Values estimated by a neural network for real and hypothetical materials (not first-principles results)

crystal & symmetry & system & functional & migration barrier [eV] \\
\hline
Sr$_2$ZnUO$_6$ & Fm$\bar{3}$m, No. 225 & O vacancy hopping, ion charge: -2, path: the easiest & ML-HSE06 on a learned potential's paths & 0.53 \\